ML-r2SCAN+rVV10 with HSE06 band edges gives a cubic VN(100) contact on tetragonal Ba₃TiS₅(001) (remark: this method failed a lab check) an Ec − EF at the interface of 0.73 eV.